Estimated by a model fitted to DFT

{"formula": "zirconium silicate (ZrSiO4)", "sg": "I41/amd, #141", "case": "Na–F complex (Na_Zr–F_O)", "xc": "ML-HSE", "remark": "shallow levels aren't counted", "transition level above valence band (+1/0) [eV]": 0.43}
{"formula": "HfZrO4", "sg": "Pc", "case": "vacancy of O next to interstitial F, an ordered alloy", "xc": "ML-HSE", "remark": "shallow levels aren't counted", "transition level above valence band (+1/0) [eV]": 4.22}
{"formula": "α-aluminum oxide", "case": "Mn–B complex (Mn_i–B_Al)", "xc": "ML-estimated HSE", "remark": "shallow levels aren't counted", "transition level above valence band (+3/+2) [eV]": 1.98}
{"formula": "4H-silicon carbide", "sg": "P63mc, #186", "case": "N–Mg complex (N_i–Mg_Si)", "xc": "ML-estimated HSE", "remark": "shallow levels aren't counted", "transition level above valence band (+1/0) [eV]": 0.57}
{"formula": "C", "sg": "Fd-3m", "case": "F on C's site next to interstitial Ni", "xc": "ML-predicted HSE", "remark": "shallow levels aren't counted", "transition level above valence band (-1/-2) [eV]": 4.91}
{"formula": "h-boron nitride", "sg": "P63/mmc, #194", "case": "vacancy–W complex (V_N–W_B)", "xc": "ML-HSE", "remark": "shallow levels aren't counted", "transition level above valence band (+3/+2) [eV]": 0.14}
{"formula": "α-quartz silica", "sg": "P3221, #154", "case": "O–Re complex (O_i–Re_Si)", "xc": "surrogate HSE", "remark": "shallow levels aren't counted", "transition level above valence band (0/-1) [eV]": 4.33}
{"formula": "zinc-blende InP", "sg": "F-43m", "case": "Ge on In's site next to Se on P's site", "xc": "ML-predicted HSE", "remark": "shallow levels aren't counted", "transition level above valence band (+2/0) [eV]": 1.28}
{"formula": "hexagonal La2O3", "sg": "P-3m1", "case": "B on La's site next to Ca on La's site", "xc": "surrogate HSE", "remark": "shallow levels aren't counted", "transition level above valence band (0/-1) [eV]": 0.95}
{"formula": "HfO2", "sg": "Pca21", "case": "Y on Hf's site next to interstitial O", "xc": "ML-predicted HSE", "remark": "shallow levels aren't counted", "transition level above valence band (+1/-1) [eV]": 1.15}
{"formula": "zincite (zinc oxide)", "case": "Cu–Ta complex (Cu_i–Ta_Zn)", "xc": "ML-HSE", "remark": "shallow levels aren't counted", "transition level above valence band (+2/+1) [eV]": 2.38}
{"formula": "beta-silicon nitride", "case": "Hf–As complex (Hf_Si–As_Si)", "xc": "surrogate HSE", "remark": "shallow levels aren't counted", "transition level above valence band (-2/-3) [eV]": 4.99}